Rough figures, taken from calculations and perturbed at random

{"formula": "germanium", "case": "B_Ge-N_Ge complex", "xc": "approximate HSE06", "charge transition level (0/-1) below the conduction band minimum [eV]": -0.26}
{"formula": "monoclinic ZrO2", "sg": "P21/c", "case": "silicon substituting for zirconium beside lanthanum on the zirconium site", "xc": "approximate HSE06", "remark": "the host may rearrange around La_Zr–Si_Zr(+2); the host may rearrange around La_Zr(+1)", "pair binding energy (La_Zr(+1) + Si_Zr(+1) → La_Zr–Si_Zr(+2)) [eV]": 0.75}
{"formula": "diamond cubic Si", "sg": "Fd-3m", "case": "sulfur substituting for silicon paired with an extra, interstitial nickel atom", "xc": "approximate HSE06", "complex binding energy, S_Si(0) + Ni_i(0) → S_Si–Ni_i(0) [eV]": 0.57}
{"formula": "SiGe, ordered as zinc blende (the real alloy is random)", "case": "complex of interstitial F and an empty Ge lattice site at nearest-neighbour separation", "xc": "approximate HSE06", "remark": "v_Ge–F_i can rearrange into a lower defect; v_Ge(-1) can rearrange into a lower defect; F_i can rearrange into a lower defect", "binding energy of the pair in charge state -2 [eV]": 2.13}
{"formula": "β-Ga2O3", "case": "single In atom replacing Ga and the Li_Ga substitutional defect side by side", "xc": "approximate HSE06", "charge-neutral pair binding energy [eV]": 0.3}
{"formula": "HfZrO4", "sg": "Pc", "case": "oxygen vacancy beside substitutional tantalum on the hafnium sublattice, an ordered alloy", "xc": "approximate HSE06", "energy released by the reaction Ta_Hf(+1) + v_O(+2) → Ta_Hf–v_O(+3) [eV]": 0.36}
{"formula": "4H-SiC", "sg": "P63mc", "case": "Si on C's site next to vanadium (V, which isn't a vacancy) on Si's site", "xc": "approximate HSE06", "complex binding energy for (Si(C)–vanadium(Si))^{3+} formed from Si(C)^{1+} + vanadium(Si)^{1+} + h⁺ (energy cost of separating the pair) [eV]": 1.21}
{"formula": "monoclinic HfO2", "sg": "P21/c", "case": "Ca on Hf's site next to Lu on Hf's site", "xc": "approximate HSE06", "remark": "the host may rearrange around Ca_Hf–Lu_Hf(0); the host may rearrange around Ca_Hf–Lu_Hf(-1)", "transition level above valence band (0/-1) [eV]": 0.64}
{"formula": "anatase TiO2", "sg": "I41/amd", "case": "Mg on Ti's site next to Y on Ti's site", "xc": "approximate HSE06", "pair binding energy for a Fermi level at the conduction band's bottom [eV]": -0.09}
{"formula": "wurtzite AlN", "case": "nearest-neighbor pair of a nitrogen vacancy and the aluminum vacancy", "xc": "approximate HSE06", "-1/-2 level, VBM-referenced [eV]": 2.18}
{"formula": "wurtzite BeO", "sg": "P63mc", "case": "B on Be's site next to Li on Be's site", "xc": "approximate HSE06", "binding energy with the Fermi level at mid-gap [eV]": 1.05}
{"formula": "wurtzite GaN", "case": "substitutional B on the Ga sublattice next to a Li_Ga substitution", "xc": "approximate HSE06", "transition level for 0/-1 relative to the VBM [eV]": 0.76}
{"formula": "α-quartz SiO2", "case": "one Ge atom in place of a host Si atom as a nearest neighbour of substitutional Ge on the Si site", "xc": "approximate HSE06", "binding energy of the 0 complex [eV]": -0.28}
{"formula": "BN", "sg": "P63/mmc", "case": "S_N with a neighbouring V_N in the +2 charge state, hexagonal", "xc": "approximate r2SCAN", "remark": "The guest and the vacancy have formal charges of one sign, so they may repel, and be kept together only by the definition; At the highest saddle the closed shell isn't the lowest electronic state", "diffusion barrier (in all three dimensions) [eV]": 5.18}
{"formula": "zinc-blende GaAs", "case": "Mg_Ga-Si_As pair", "xc": "approximate HSE06", "complex binding energy, Mg_Ga(-1) + Si_As(-1) → Mg_Ga–Si_As(-2) [eV]": -0.56}
{"formula": "zinc-blende GaSb", "case": "Zn occupying one Ga site with Ga on the Sb sublattice as its nearest neighbour", "xc": "approximate HSE06", "remark": "Ga_Sb(0) may not be converged", "binding energy (attraction positive) for Ga_Sb(0) + Zn_Ga(-1) → Ga_Sb–Zn_Ga(-1) [eV]": 0.25}